# Values estimated by a neural network for materials that may not exist (not first-principles results)

Formula; Symmetry; System; Theory; Remark; Result
Si3Ge–a-TiSiO4 interface; -; -; ML-r²SCAN with hybrid band edges; "a learned potential made the glass; this method failed a lab check"; electron barrier height 1.15 eV
Sn4Cu4Ti3; P2; -; ML-r2SCAN; without LO-TO splitting; maximum zone-center phonon frequency (no LO-TO splitting) 264 1/cm
Ag2SnTe2S; Cmc21; La on Ag's site; ML-HSE06; further charges may be stable; (0/-) charge transition level above the VBM 0.65 eV
AlxGa1−xAs (x = 0.25)–Si1−xGex (x = 0.53125) heterointerface grown on ZnSe(110); -; -; ML-HSE06 with spin–orbit coupling; this method failed a lab check; conduction band offset of Si0.46875Ge0.53125 with respect to Al0.25Ga0.75As -0.26 eV